Machine-learning estimates (not simulated directly).

SnSi3 on an Al2O3 substrate by ML-DFT-r2SCAN (remark: a learned potential made the glass; this method failed a lab check) → EWF 4.1 eV
calcium silver arsenide (Ca3Ag3As) in Cmcm, no. 63 by ML-DFT-r2SCAN → ΔH_f -0.6 eV/atom
Ba3As2O8 in R-3m, no. 166, missing oxygen atom (V(O)) by ML-DFT-HSE06 (remark: further charges may be stable) → charge-state transition level (+/0) referenced to the VBM 2.1 eV
Zr-La compound Zr3La in P2_1, no. 4 by ML-DFT-r2SCAN → unscreened plasma frequency 2.4 eV